According to ML-r2SCAN with HSE06 band edges, SrSi on N-terminated diamond(001) (remark: this method failed a lab check) has an n-type Schottky barrier of 3.05 eV.
According to ML-r2SCAN with HSE06 band edges, AlGaAs₂(110) with a ruthenium diboride overlayer (remark: this method failed a lab check) has an n-type Schottky barrier of 0.76 eV.
According to ML-r2SCAN with HSE06 band edges, germanium(111) with a Pt₃In overlayer (remark: this method failed a lab check) has an n-type Schottky barrier of 0.73 eV.
According to ML-r2SCAN with HSE06 band edges, silicon(100) with a CuAl overlayer, with Ca segregation (remark: this method failed a lab check) has an n-type Schottky barrier of 0.29 eV.
According to ML-r2SCAN with HSE06 band edges, c-BN(110) with a VIr₃ overlayer (remark: this method failed a lab check) has an n-type Schottky barrier of 3.26 eV.
According to ML-r2SCAN with HSE06 band edges, silicon(100) with a Ti₂Pd₃ overlayer (remark: this method failed a lab check) has an n-type Schottky barrier of 0.50 eV.
At the ML-r2SCAN with HSE06 band edges level, H-terminated diamond(110) with a NbRh overlayer (remark: this method failed a lab check) shows an n-type Schottky barrier of 4.70 eV.
According to ML-r2SCAN with HSE06 band edges, InGaAs₂(001) with a CoGa overlayer (remark: this method failed a lab check) has an n-type Schottky barrier of -0.02 eV.